compound & space group & theory & effective mass of holes [mₑ] \\
\hline
Rb3UTe3O8 & R-3m & ML-r2SCAN+rVV10 & 21 \\
V$_5$O$_7$F & R3m & ML-r2SCAN+U & 9 \\
ordered Rb$_{0.75}$Li$_{0.25}$F & C2/m & ML-DFT-r2SCAN & 9 \\
La$_7$InAl$_7$ZrO$_{24}$ & Pm & ML-DFT-r2SCAN & 6 \\
Rb$_2$TlAlO$_4$ & I$\bar{4}$ & ML-DFT-r2SCAN & 5 \\
BaSbF6 & C2/m & ML-DFT-r2SCAN & 11 \\
YErCSe & P6$_3$mc & ML-DFT-r2SCAN & 0.5 \\
VSi2O6 & C2 & ML-r2SCAN+U & 15 \\
BaSn$_4$Te$_5$ & Immm & ML-r2SCAN+rVV10 & 0.13 \\
Na$_2$CeUSe$_4$ & P2/m & ML-r2SCAN+rVV10 & 4 \\
BeB2S4 & I-4 & ML-r2SCAN+rVV10 & 0.7 \\
Cu2TcF6 & P-31m & ML-DFT-r2SCAN & 9 \\
Ba$_3$CaGa$_2$S$_4$O$_3$ & P$\bar{1}$ & ML-DFT-r2SCAN & 2.0 \\
BaCdScF$_7$ & Cmcm & ML-DFT-r2SCAN & 10 \\
C$_{19}$H$_{15}$OP & P$\bar{1}$ & ML-r2SCAN+rVV10 & 10 \\
Rb2VSe2S & C2/c & ML-r2SCAN+rVV10 & 5 \\